the Hg<sub>0.0625</sub>Zn<sub>0.9375</sub>S<sub>0.5</sub>Te<sub>0.5</sub>/In<sub>0.125</sub>Al<sub>0.1875</sub>Ga<sub>0.6875</sub>As heterojunction grown on AlAs(001) was studied in ML-HSE06 + spin-orbit coupling (remark: this method failed a lab check), where its conduction band offset (In<sub>0.125</sub>Al<sub>0.1875</sub>Ga<sub>0.6875</sub>As relative to Hg<sub>0.0625</sub>Zn<sub>0.9375</sub>S<sub>0.5</sub>Te<sub>0.5</sub>) equals -0.31 eV.
Within ML-hybrid DFT (HSE06), the indium antimonate(001) surface (P2/m) (from the bulk band edges) is found to have an E<sub>vac</sub> − E<sub>VBM</sub> of 8.63 eV.
Within ML-r²SCAN+rVV10, YCuTe<sub>2</sub> (P3m1) (remark: without LO-TO splitting) is found to have a maximum zone-center phonon frequency (no LO-TO splitting) of 186 cm-1.
Within ML-r²SCAN+rVV10, KPrTe<sub>4</sub> (P4/nbm) (at 300 K) is found to have a phonon thermal conductivity of the isotopically pure crystal of 1.38 W m⁻¹ K⁻¹.
the Al<sub>0.125</sub>Ga<sub>0.875</sub>P<sub>0.375</sub>Sb<sub>0.625</sub>/In<sub>0.9375</sub>Al<sub>0.0625</sub>As<sub>0.6875</sub>P<sub>0.3125</sub> heterojunction grown on In<sub>0.232</sub>Ga<sub>0.768</sub>As(001) was studied in ML-HSE06 + spin-orbit coupling (remark: this method failed a lab check), where its valence band offset (Al<sub>0.125</sub>Ga<sub>0.875</sub>P<sub>0.375</sub>Sb<sub>0.625</sub> relative to In<sub>0.9375</sub>Al<sub>0.0625</sub>As<sub>0.6875</sub>P<sub>0.3125</sub>) equals 0.43 eV.
amorphous La<sub>0.65</sub>Sn<sub>0.35</sub>O<sub>1.675</sub> was studied in ML-r²SCAN+rVV10 (remark: a learned potential made the glass), where its mass density ρ<sub>m</sub> equals 6.30 g/cm³.
amorphous Ge<sub>61</sub>P<sub>11</sub>Te<sub>28</sub> was studied in ML-r²SCAN with HSE06's shift (remark: a learned potential made the glass; this method failed a lab check), where its estimated Tauc gap energy E<sub>T</sub> equals 0.29 eV.
Within ML-GW (G0W0@r²SCAN), RbAs<sub>4</sub>F<sub>13</sub> (I-4) is found to have an estimated bandgap energy of 9.14 eV.